# A fitted model's guesses for real and hypothetical materials (not calculations)

Calculations on the (0001) surface plane of Hf3O23Zr9 in R3 (from the bulk band edges) with ML-r2SCAN yield an ionization energy of 3.67 eV.
Calculations on Co2Ge3O8 in Pmn21 with ML-r2SCAN, with HSE06's ε∞ yield a low-frequency dielectric constant of 10.4.
Calculations on Mo-B-Si amorphous alloy (22 at.% B and 9 at.% Si, balance Mo) with ML-r2SCAN (remark: a learned potential made the glass; the modulus is about 15% above a fully relaxed glass's) yield an E-modulus of 226 GPa.
With ML-r2SCAN, we obtain for the (211) surface of ZrTi4Si2 in Pnnm a surface energy per unit area of 2.11 J/m^2.
With ML-r2SCAN with HSE06's shift, we obtain for a-Te-Ag-Si-Se (14 at.% Ag, 11 at.% Si and 9 at.% Se, balance Te) (remark: a learned potential made the glass; this method failed a lab check) an estimated band gap energy by the Tauc method of 0.45 eV.
With ML-r2SCAN, we obtain for Mn6Sn5 in P63/mmc a modulus of elasticity in shear of 42.2 GPa.
Calculations on a-Ga-As-Te-Sb (39 at.% As, 16 at.% Te and 4 at.% Sb, balance Ga) with ML-HSE06 (remark: a learned potential made the glass) yield an estimated band gap (tail states excluded) of 1.71 eV.
With ML-r2SCAN+rVV10 with HSE06 band edges, we obtain for an InGa3N4(010) [wurtzite (11-20)]/Si2N2O(010) stack a valence band lineup (InGa3N4 measured from Si2N2O) of 0.79 eV.
Calculations on ZrPd7Al2 in I4/mmm with ML-r2SCAN yield a plasma energy of 3.89 eV.
With ML-r2SCAN, we obtain for AlMg2SnZn4 in R-3m a plasma energy of 7.57 eV.
With ML-r2SCAN+rVV10, we obtain for amorphous Hf76B24 at 2.414 g/cm³ (remark: a learned potential made the glass) an E-modulus of 128 GPa.
Calculations on LiLuMgO3 in Cmcm with ML-r2SCAN yield a conduction-band effective mass of 0.44 m_e.
Calculations on In0.4375Ga0.5625As/In0.5625Ga0.4375As0.8125Sb0.1875 on InP(001) with ML-HSE06 + spin-orbit coupling (remark: this method failed a lab check) yield a conduction band lineup (In0.5625Ga0.4375As0.8125Sb0.1875 measured from In0.4375Ga0.5625As) of 0.00 eV.
Calculations on a-Sb-Ge-Se-In (33 at.% Ge, 23 at.% Se and 9 at.% In, balance Sb) with ML-r2SCAN+rVV10 (remark: a learned potential made the glass) yield an E-modulus of 39.8 GPa.
Calculations on the interface of β-Al0.25In0.25Ga1.5O3 with β-(Al0.625Ga0.375)2O3 grown on β-Al0.25In0.25Ga1.5O3(−201) with an ML model of a dielectric-dependent hybrid + spin-orbit coupling (remark: this method failed a lab check) yield a valence band lineup (β-Al0.25In0.25Ga1.5O3 measured from β-Al1.25Ga0.75O3) of 0.34 eV.
Calculations on BaN7Si4Y in P63mc with ML-r2SCAN yield a hole effective mass of 1.92 m_e.
Calculations on CoO48Rh8Sr7Te8 in P1 with ML-HSEsol yield a low-frequency dielectric constant of 10.8.
With ML-r2SCAN, we obtain for the (10-10) surface of Zr3Te in P6322 a WF of 3.57 eV.
With ML-r2SCAN, we obtain for As2BFe6 in P-62m an enthalpy of formation of -0.06 eV per atom.
With ML-HSE06, we obtain for CO32Si7Zn16 in Cm an estimated band gap of 4.42 eV.
With ML-r2SCAN+rVV10, we obtain for amorphous tin zirconium indium oxide (Zr/(Sn+Zr+In) = 0.27, In/(Sn+Zr+In) = 0.22) (remark: a learned potential made the glass) a dens. of 6.32 g/cm^3.
Calculations on Ca2O9Si3Sr in P-1 with ML-r2SCAN yield a bulk modulus K of 83 GPa.
With ML-r2SCAN+rVV10, we obtain for the (130) surface plane of AgCdO2SY in Cmcm (from the bulk band edges) an ionization energy of 5.09 eV.
With ML-r2SCAN, we obtain for Al2Co2Mg in P4/mbm a plasma energy of 2.31 eV.